{"formula": "CuSrF6", "sg": "P3", "xc": "ML-DFT-r2SCAN", "εs": 11}